Estimated by a model fitted to DFT

With ML-predicted HSE06, we obtain for germanium on the silicon site next to an Y_Si substitution in 4H-SiC a binding energy (positive if they attract) (between neutral defects) of -0.01 eV.
Calculations on the Na_Al-Ti_Al complex in θ-Al2O3 with ML-predicted HSE06 yield a charge-conserving binding energy for Na_Al(0) + Ti_Al(+1) → Na_Al–Ti_Al(+1) of 0.45 eV.
Calculations on a complex of substitutional Lu on the Hf site and O at an interstitial site at nearest-neighbour separation in monoclinic HfO2 with ML-estimated HSE06 yield a charge-conserving binding energy for Lu_Hf(0) + O_i(+2) → Lu_Hf–O_i(+2) of 0.68 eV.
Calculations on Ag on Zr's site next to Fe on Zr's site in Hf0.5Zr0.5O2 in hafnia's polar orthorhombic form, with Hf and Zr in alternate (001) planes with ML-predicted HSE06 yield a pair binding energy at total charge -4 of -0.24 eV.
With ML-predicted HSE06, we obtain for the Ca_Al-Be_i pair in w-AlN a binding energy when E_F lies at the valence band's top of 0.5 eV.
Calculations on a Ni interstitial beside B substituting for Zr in monoclinic ZrO2 with ML-HSE06 yield a complex binding energy, B_Zr(-2) + Ni_i(-1) → B_Zr–Ni_i(-3) of 1.73 eV.
Calculations on the nearest-neighbour pair of the Cl_O substitutional defect and one Fe atom in an interstitial position in beta-Ga2O3 (space group C2/m) with estimated HSE06 yield a binding energy when E_F lies at the host's own trapped hole's level of -0.84 eV.
Calculations on substitutional C on the B site and Si substituting for B side by side in BN (space group F-43m) with surrogate HSE06 yield a complex binding energy with E_F at the valence band's top of -0.78 eV.
With ML-estimated HSE06, we obtain for the Fe_Ga-V_Ga complex in cubic GaAs a complex binding energy, Fe_Ga(0) + v_Ga(0) + h⁺ → Fe_Ga–v_Ga(+1) of 0.34 eV.
Calculations on the nearest-neighbour configuration of one Cu atom in an interstitial position and the Al_La substitutional defect in hexagonal La2O3 with ML-estimated HSE06 yield a reaction energy gain for Al_La(0) + Cu_i(+2) → Al_La–Cu_i(+2) of 0.81 eV.
With ML-HSE06, we obtain for Au on Si's site next to interstitial K in c-Si a binding energy of the pair in charge state -1 of 1.02 eV.
Calculations on the K_Si-Cu_i complex in Si2N2O (space group Cmc21) with ML-predicted HSE06 yield an energy lowering upon pairing, K_Si(-3) + Cu_i(+1) → K_Si–Cu_i(-2) of 2.99 eV.